tetragonal Zr4Ni5Ge2P4Rh5 (P4/mbm, #127)
functional: ML-DFT-r2SCAN
optical reflectivity R at 633 nm: 52.3 %

tetragonal Zr2NbSn4Ge2 (P4/mmm, #123)
functional: ML-DFT-r2SCAN
optical reflectivity R at 633 nm: 57.2 %

tetragonal Ba3Sr10Ga8SiGe (I-4, #82)
functional: ML-DFT-r2SCAN
optical reflectivity R at 633 nm: 49.1 %

orthorhombic BiSc3Te2 (Cmcm, #63)
functional: ML-DFT-r2SCAN
optical reflectivity R at 633 nm: 32.9 %

tetragonal Mn3Rh4Ga (I4/mmm, #139)
functional: ML-DFT-r2SCAN
optical reflectivity R at 633 nm: 55.5 %

hexagonal Ba5Ga3 (P63/mcm, #193)
functional: ML-r2SCAN+rVV10
optical reflectivity R at 633 nm: 51.3 %

orthorhombic La4Mn3Si (Pmm2, #25)
functional: ML-DFT-r2SCAN
optical reflectivity R at 633 nm: 57.1 %

orthorhombic La4GaFe2Co2Sb7 (Cmcm, #63)
functional: ML-DFT-r2SCAN
optical reflectivity R at 633 nm: 47.9 %

monoclinic Zn2CuF (P21/m, #11)
functional: ML-DFT-r2SCAN
optical reflectivity R at 633 nm: 59.0 %

tetragonal Ba2IrAl3 (P4/mmm, #123)
functional: ML-DFT-r2SCAN
optical reflectivity R at 633 nm: 45.3 %

tetragonal Ti2MoPd (P4/mmm, #123)
functional: ML-DFT-r2SCAN
optical reflectivity R at 633 nm: 61.1 %

Ni2Ge3 (P63/mmc)
functional: ML-DFT-r2SCAN
optical reflectivity R at 633 nm: 57.0 %

trigonal CaY7Ti8N7O (P-3, #147)
functional: ML-DFT-r2SCAN
optical reflectivity R at 633 nm: 46.5 %

tetragonal ScZrBi (I4/mmm, #139)
functional: ML-DFT-r2SCAN
optical reflectivity R at 633 nm: 43.8 %

monoclinic Mg2Mn6SnAu9 (P2, #3)
functional: ML-DFT-r2SCAN
optical reflectivity R at 633 nm: 64.5 %

hexagonal Y3AlPt5 (P-62m, #189)
functional: ML-DFT-r2SCAN
optical reflectivity R at 633 nm: 52.3 %

orthorhombic YbRuO4 (Cmcm, #63)
functional: ML-DFT-r2SCAN
optical reflectivity R at 633 nm: 28.1 %

SrCaPd2P2 (P-3m1)
functional: ML-DFT-r2SCAN
optical reflectivity R at 633 nm: 48.1 %

monoclinic Ag5TaCu6 (P21/m, #11)
functional: ML-DFT-r2SCAN
optical reflectivity R at 633 nm: 67.1 %

orthorhombic MgNiPdGa (Pmmm, #47)
functional: ML-DFT-r2SCAN
optical reflectivity R at 633 nm: 52.3 %

monoclinic AgPdS4 (P2/c, #13)
functional: ML-DFT-r2SCAN
optical reflectivity R at 633 nm: 32.0 %

Sc2SiC3 (Immm)
functional: ML-DFT-r2SCAN
optical reflectivity R at 633 nm: 45.3 %

ScMg6Si2 (P4/mmm)
functional: ML-DFT-r2SCAN
optical reflectivity R at 633 nm: 67.0 %

orthorhombic Zr9Al13NiAg6 (Cmmm, #65)
functional: ML-DFT-r2SCAN
optical reflectivity R at 633 nm: 53.9 %